Learned estimates of DFT results for possibly hypothetical materials.

With ML-DFT (r2SCAN), we obtain for a neutral carbon vacancy in PmTaC2 [R-3m] (C-rich chemical potentials) an E_form of 0.29 eV. With ML-DFT (r2SCAN), we obtain for Sc5In [Amm2] a compression modulus of 61 GPa. With ML-r2SCAN+rVV10, we obtain for Mg2RhAg [P4/mmm] a shear modulus μ of 45.1 GPa. Calculations on YBeBO4 [I-4] with ML-DFT (r2SCAN) yield a conduction-band effective mass of 2.35 m_0. Calculations on AgCuAl2S4 [Pc] with ML-DFT (r2SCAN) yield a conduction-band effective mass of 0.255 m_0. Calculations on Fr4OBr2 [I4/mmm] with ML-r2SCAN+rVV10 yield a predicted band gap Eg of 0.92 eV. Calculations on YGa3(BO3)4 [R32] with ML-r2SCAN+U yield an effective hole mass of 5.9 m_0. With ML-PBEsol with spin–orbit coupling, we obtain for IrTe3 [Cmcm] an electron-phonon resistivity at 300 K of 38.4 μΩ·cm. Calculations on the (0 0 1) surface plane of Ca16TiSi7O32 [P1] with ML-DFT (r2SCAN) yield a specific surface energy of 1.00 J m-2. Calculations on 1L α-In2Se3 (tetrahedral In down) on a Fe(110) electrode with ML-r2SCAN+rVV10 with HSE06 band edges (remark: this method failed a lab check) yield a ΦBn of 0.36 eV. With an ML model of the study of adsorption in HSE06+D4 (starting from r2SCAN's structures), we obtain for the (0 0 1) surface plane of VPt2 [Immm] an energy of adsorption of hydrogen from D4-corrected HSE06 of -0.69 eV. With ML-DFT (r2SCAN), we obtain for Zn3FeBO6 [C2/c] an enthalpy of formation of -1.81 eV per atom. With ML-DFT (r2SCAN), we obtain for La2Ni2In [P4/mbm] a bare plasma frequency ωpl of 3.45 eV. With an ML model of the study of a defect (r2SCAN, against HSE06's band edges), we obtain for a lithium-for-magnesium substitution in Mg3HgS4 [P-43m] (remark: further charges may be stable) a defect formation enthalpy at mid-gap EF under the growth conditions most favourable to the defect of 0.46 eV. Calculations on a sulfur self-interstitial in Ce4PuS10 [I4/m] (under the most favorable growth conditions for the defect) with ML-r2SCAN+rVV10 with HSE06 band edges (remark: further charges may be stable) yield a defect formation energy at mid-gap of 1.34 eV. Calculations on Pr0.6Mg0.4O1.3 in contact with GaN with ML-r2SCAN with hybrid band edges (remark: a learned potential made the glass; this method failed a lab check; 4f levels left out) yield a conduction band offset (Pr0.6Mg0.4O1.3 relative to GaN) of 1.37 eV.